Formula  Symmetry  Case  Functional  Remark  Result
CuPd(110) deposited on spinel-type MgGa2O4(001)  -  -  ML-r2SCAN+rVV10  this method failed a lab check  work of separation 1.06 J/m²
GaIn3O6  #36  point defect O_i, in the growth limit that most favours this defect  ML-r2SCAN with HSE06 band edges  further charges may be stable  formation energy with Fermi level in mid gap 2.80 eV
amorphous Ge18Si20Se38Te24  -  -  ML-r2SCAN+D3  a learned potential made the glass  estimated gap without tail states 1.53 eV
a-Ge16As34Se33S17  -  -  ML-r2SCAN+rVV10  a learned potential made the glass  density 4.04 g/cm³
MoVO5  #62  -  ML-r2SCAN  without LO-TO splitting  highest zone-center phonon frequency 1015 cm-1
Al8Mg4Ca2Te3P2O12  #109  -  ML-r2SCAN  -  electronic permittivity 4.01
amorphous B50Se43Sc7 oxynitride with 45% N  -  -  ML-r2SCAN  a learned potential made the glass  static dielectric constant 8.1
Rh3PtNi3CuCe8  #25  -  ML-r2SCAN  -  formation energy -0.54 eV/atom
PbSiC2  #115  -  ML-HSE06  -  electronic permittivity 8.9
Ge2As3O10  #2  (011)-oriented surface, from the bulk band edges  ML-r2SCAN+U  -  ionization energy 7.99 eV
AgPd2Si3Sb2P6  #129  -  ML-r2SCAN  -  plasma frequency 2.72 eV
BeZn3O4  #215  point defect Be_Zn, in the growth limit that most favours this defect  ML-r2SCAN+rVV10 with HSE06 band edges  further charges may be stable  formation energy with Fermi level in mid gap 0.27 eV